Rough figures, taken from calculations and perturbed at random.

The approximate DFT-r2SCAN prediction for the segregation energy (from the interior of Si0.5Ge0.5) of antimony occupying Ge or Si lattice sites at the interface of Si0.5Ge0.5 on (001)-oriented silicon (1.69×10¹⁴/cm²) (remark: the alloy is an ordered stand-in) is -0.08 eV.
Our approximate DFT-r2SCAN estimate of the segregation energy (from the interior of InP) for Sc in place of Al or In at the interface of In0.5Al0.5As on InP(001) (1.43×10¹⁴ per cm²) is about 0.0 eV.
The segregation energy (from the interior of GaAs) that approximate DFT-HSE06 assigns to Bi in place of As at the interface of Al0.25Ga0.75As on GaAs(001) (1.56×10¹⁴ per cm²) is -0.04 eV.
[approximate DFT-r2SCAN] The segregation energy (from the interior of Si) for an interfacial Be_Ge or Be_Si defect in the Ge/Si(001) heterostructure (0.84×10¹⁴/cm²) is about -1.14 eV.
For Si_Ga or Si_In at the In0.5Ga0.5P/GaAs(001) interface (0.78×10¹⁴/cm²), the segregation energy (from the interior of GaAs) expected from approximate DFT-r2SCAN is about -0.05 eV.
The value we adopt for the approximate DFT-r2SCAN segregation energy (from the interior of Ge) of interstitial Cu at the Ge/Si(110) interface (0.8×10¹⁴/cm²) (remark: another sort of site lies lower) is about -0.4 eV.
The table lists the approximate DFT-r2SCAN segregation energy (from the interior of AlAs) for Be_Al or Be_Ga at the AlAs/GaAs(001) interface (1.56×10¹⁴/cm²) as -0.4 eV.
